Machine-learning estimates, not calculations

* 4H-SiC, C on Si's site next to Sn on Si's site: ML-predicted HSE06 Fermi-level-dependent binding energy at mid-gap 0.19 eV
* B4 ZnO, C_O-C_Zn complex: ML-predicted HSE06 pair binding energy at total charge +4 1.78 eV
* beta-Ga2O3 (C2/m), Cl interstitial with the Re-on-Ga substitution as its nearest neighbour: surrogate HSE06 binding energy (positive if they attract) (Fermi level at the host's own trapped hole's level) -1.76 eV
* α-Al2O3, nearest-neighbor pair of a Cr interstitial and Be replacing an Al atom: ML-HSE06 binding energy (positive if they attract) (Fermi level at the valence band's top) 0.27 eV
* rock-salt MgO, cobalt interstitial beside a Ga_Mg substitution: ML-HSE06 binding energy of the -1 complex 0.84 eV
* SiGe, ordered as zinc blende (the real alloy is random), Sn at a Ge site beside C at a Ge site: ML-estimated HSE06 binding energy (positive if they attract) (between neutral defects) 0.14 eV
* anatase TiO2, single Ti vacancy and S occupying one O site side by side: estimated HSE06 energy lowering upon pairing, S_O(+6) + v_Ti(0) → S_O–v_Ti(+6) 3.88 eV
* wurtzite AlN, Fe_Al substitution next to a Fe_Al substitution: ML-HSE06 binding energy of the complex formed via Fe_Al(-1) + Fe_Al(-1) → Fe_Al–Fe_Al(-2) -0.31 eV
* wurtzite GaN, Ta occupying one Ga site directly beside one In atom in place of a host Ga atom: ML-HSE06 complex binding energy, In_Ga(0) + Ta_Ga(+1) → In_Ga–Ta_Ga(+1) 0.11 eV
* Si-I, 1NN complex of the O interstitial with interstitial Cu: estimated HSE06 E_B (neutral) 0.24 eV
* monoclinic HfO2 (P21/c), Si at a site normally held by O and the Lu-on-Hf substitution side by side: ML-estimated HSE06 binding energy for Lu_Hf(-1) + Si_O(+6) → Lu_Hf–Si_O(+5) 1.69 eV
* α-quartz SiO2, nearest-neighbor pair of interstitial O and Mg substituting for Si: surrogate HSE06 complex binding energy, Mg_Si(+1) + O_i(0) → Mg_Si–O_i(+1) 2.7 eV